Output of a DFT surrogate for materials that may not exist:

| crystal | symmetry | method | spectral reflectance R(λ) at 550 nm [%] |
|---|---|---|---|
| InAu5Si | No. 123 | ML-r2SCAN meta-GGA | 68.5 |
| DyZn6Ge6 | No. 191 | ML-r2SCAN meta-GGA | 65.0 |
| Y2NiAu3Ga4 | No. 115 | ML-r2SCAN meta-GGA | 51.4 |
| Y12Ni5Sn | No. 71 | ML-r2SCAN meta-GGA | 51.7 |
| Hf2MnZn7Co14Ni14 | Cm | ML-r2SCAN meta-GGA | 59.9 |
| Sc6MgAl5 | No. 65 | ML-r2SCAN meta-GGA | 58.8 |
| Ca3Rh6Ge5 | No. 71 | ML-r2SCAN meta-GGA | 53.8 |
| La2MgPt4Sn3 | No. 115 | ML-r2SCAN meta-GGA | 44.7 |
| Y7Hf8Zr15As2P28 | C2/m | ML-r2SCAN meta-GGA | 35.9 |
| La2MgNi4Sn3 | No. 115 | ML-r2SCAN meta-GGA | 47.3 |
| SrCaIr4 | No. 216 | ML-r2SCAN meta-GGA | 72.8 |
| SrCo2Ga5 | No. 143 | ML-r2SCAN meta-GGA | 49.7 |
| Mg3Ti4Co8Ni15 | No. 164 | ML-r2SCAN meta-GGA | 60.4 |
| Ag6Ir5Ga | No. 6 | ML-r2SCAN meta-GGA | 62.6 |
| La2YIn3 | No. 123 | ML-r2SCAN meta-GGA | 61.1 |
| GdAmSc2Ga2As6 | Pmm2 | ML-r2SCAN meta-GGA | 41.3 |
| Sr2Ti7AlZn3Ni2 | No. 186 | ML-r2SCAN meta-GGA | 53.0 |
| SrAu6Bi2 | No. 71 | ML-r2SCAN meta-GGA | 57.5 |
| Co4Cu3Al | No. 123 | ML-r2SCAN meta-GGA | 59.3 |
| Ba2NiGa4Ag3 | No. 115 | ML-r2SCAN meta-GGA | 64.1 |
| Zr2PdAl | P4/mmm | ML-r2SCAN meta-GGA | 54.2 |
| Pd5CuHg3 | No. 12 | ML-r2SCAN meta-GGA | 57.2 |
| MgV2C6 | No. 191 | ML-r2SCAN meta-GGA | 41.7 |
| Ba2Zn3Ga5 | No. 115 | ML-r2SCAN meta-GGA | 57.6 |